Estimates, from a fitted model

For each compound: ML-estimated average atomic volume [Å³]; ML-estimated shear modulus μ [gigapascals]; ML-estimated thermal expansion coefficient [10⁻⁶/K]
FeCoI2N3F5 is 19.5, 10, 20
NbSeCl is 21, 27, 13
K2CuSeO4Br2 is 21, 9, 32
K6Fe24CuClO26 (Pm-3m) is 12.7, 42, 13
K2BaBi2Se5 is 32, 17, 20
VGaRh2 is 13.6, 90, 11
ScP9H9C23O8 is 14.3, 7.9, 22
Rb0.1Cs0.9VMo2O8 is 18.4, 15, 18
KAsS2 (C2/c) is 28, 7.9, 32
Rb2MnP2S7 is 26, 10, 21
Y2Te3 (R-3m) is 34, 21, 12
Cd2SnSe5 (P21/c) is 27, 15, 11
P2SeCl2O2 (P21/c) is 23, 6.7, 26
LaGa4AgSe8 is 25, 21, 10
NaSc2F5 is 13.2, 28, 20
Rh7C3 is 11.7, 90, 9
Fe2H16Mo2O17 is 9.8, 17, 20
SrCoAsF9 is 13.8, 17, 18
Eu3Pt2AuO10 is 13.1, 57, 7.4
AsNa7CNS4 is 21, 13, 30
Os0.25Ru0.75 is 13.7, 220, 6.0
Tb3Rh13Ga2 is 16.0, 73, 10
ZnCoPO5 is 11.6, 42, 7.4
H6Ge2Os is 11.1, 18, 21
Sm5Cd2As5F is 24, 41, 12
K2NaAlSb2 is 32, 12, 25
K3RhC6P6 is 23, 9, 28
RuH6C2SeOF2 is 11.2, 7.0, 27
Sn2H12C4Br2O is 13.3, 6.1, 28
CsNi2S2 is 22, 18, 27
Tb8Se20O19 is 19.1, 22, 14
La2H8S3O16 is 10.9, 20, 16